{"compound": "IrNiF₆", "space_group": "R3̄", "system": "(101̄1)-oriented surface, from the bulk band edges", "method": "ML-r2SCAN+U", "ionization energy [eV]": 7.58}
{"compound": "WTaCsN₄", "space_group": "P2₁/c", "method": "ML-hybrid DFT (HSE06)", "predicted band gap [eV]": 2.89}
{"compound": "La₈PbBa₃F₃₂", "space_group": "P1", "method": "ML-PBE0", "static dielectric constant": 14.6}
{"compound": "Au(001) on ZnGa2O4(001) (spinel structure)", "method": "ML-r2SCAN+rVV10 with HSE06 band edges", "electron barrier [eV]": 1.55}
{"compound": "SbSiSe", "space_group": "R3̄m", "system": "neutral Sb vacancy defect, Sb-rich", "method": "ML-DFT (r2SCAN)", "formation energy [eV]": 1.26}
{"compound": "LiPH", "space_group": "P1", "method": "ML-DFT (r2SCAN)", "electron effective mass [electron masses]": 0.51}
{"compound": "cubic Ge(110) on orthorhombic Bi₂SiO₅(100)", "method": "ML-r2SCAN+rVV10 with HSE06 band edges", "valence offset (film less substrate) [eV]": 2.95}
{"compound": "orthorhombic GeSe(100) with an orthorhombic ScAlN₂(010) [wurtzite (10-10)] overlayer", "method": "ML-r2SCAN+rVV10", "remark": "this method failed a lab check", "work of separation [J/m²]": 1.36}
{"compound": "MgIr₃La₂Ge₄", "space_group": "P4̄m2", "method": "ML-DFT (r2SCAN)", "shear modulus [GPa]": 40.3}
{"compound": "SrSnO₃/KTaO₃ interface on PbSn₀.₅Ti₀.₅O₃(001)", "method": "an ML model of a dielectric-dependent hybrid + spin-orbit coupling", "remark": "this method failed a lab check", "hole barrier from the first layer into the second [eV]": -0.49}
{"compound": "Na2InSbSe4", "space_group": "R-3m", "method": "ML-DFT (r2SCAN)", "static dielectric constant": 52.8}
{"compound": "ordered Mg₀.₂₅Hg₀.₂₅Cd₀.₅S", "space_group": "I4̄2m", "system": "substitutional Ga on the Mg site, in the growth that favours it most", "method": "ML-r2SCAN+rVV10 with HSE06 band edges", "remark": "further charges may be stable", "formation energy with Fermi level in mid gap [eV]": -0.41}